Surrogate-model predictions

| compound | system | method | remark | result |
|---|---|---|---|---|
| sapphire (Al2O3) | complex formed by interstitial Co and interstitial Li | ML-estimated HSE06 | shallow levels aren't counted | (2−/0) thermodynamic transition level above the valence band edge 7.9 eV |
| α-quartz SiO2 | complex formed by a substitutional Ga impurity at the Si site and a substitutional Sr impurity at the Si site | surrogate HSE06 | shallow levels aren't counted | (1−/0) thermodynamic transition level above the valence band edge 2.25 eV |